Estimated by a model fitted to DFT

Calculations on PtSn(10-10) (P6_3/mmc) on a NbB2(0001) (P6/mmm) substrate with ML-estimated r2SCAN+rVV10 yield a work of separation of 3.3 J/m².

With ML-estimated r2SCAN+rVV10, we obtain for P63/mmc Na3As(0001) on Immm RbO(001) a work of separation of 0.2 J/m².

With ML-estimated r2SCAN+rVV10, we obtain for HfN(100) (Fm-3m) on a Ti2GaC(10-10) (P6_3/mmc) substrate a work of separation of 3.1 J/m².

With ML-estimated r2SCAN+rVV10, we obtain for NbAu2(10-10) (P6/mmm) on an Ag2BaSnS4(010) (I222) substrate (remark: this method failed a lab check: work of separation) a work of separation of 2.3 J/m².

With ML-estimated r2SCAN+rVV10, we obtain for Pd16S7(110) (I-43m) on a Mo2N(001) (I4_1/amd) substrate a work of separation of 2.9 J/m².

With ML-estimated r2SCAN+rVV10, we obtain for CoAl(110) on SrO(110) (rock salt structure) (remark: this method failed a lab check: a work of adhesion's change between two substrates) a work of separation of 1.3 J/m².

With ML-estimated r2SCAN+rVV10, we obtain for V3Sn(100) (Pm-3n) on a W2C(111) (Pbcn) substrate a work of separation of 4.7 J/m².

Calculations on Si(110) (Fd-3m) on a NaI(110) (Fm-3m) substrate with ML-estimated r2SCAN+rVV10 yield a work of separation of 0.5 J/m².

With ML-estimated r2SCAN+rVV10, we obtain for ZrTe2(0001) (P-3m1) on a ZnSnP2(110) (I-42d) substrate (remark: this method failed a lab check: work of separation) a work of separation of 0.3 J/m².

Calculations on W(110) on a MoC(10−10) substrate with ML-estimated r2SCAN+rVV10 (remark: this method has passed no lab check, and failed one on pairs that react) yield a work of separation of 6.1 J/m².

With ML-estimated r2SCAN+rVV10, we obtain for I-42d CuInSe2(110) on P63/mmc InSe(0001) a work of separation of 0.2 J/m².

With ML-estimated r2SCAN+rVV10, we obtain for Pm-3m CuAu3(111) on Pm-3m FeNi3(111) a work of separation of 3.2 J/m².